Na2SrMn2PtO11 [P21/c] was studied in ML-r2SCAN+rVV10, where its modulus of rigidity equals 24.1 GPa.
CuCr$_4$VSe$_8$ [No. 216] was studied in ML-r2SCAN meta-GGA, where its modulus of rigidity equals 33.4 GPa.
Ra2Zr11CdAl2P2 [I4/mmm] was studied in ML-DFT (PBEsol), where its modulus of rigidity equals 34.6 GPa.
Within ML-r2SCAN+rVV10, Sc4Cr5Re2O28 [P1] is found to have a modulus of rigidity of 20.5 GPa.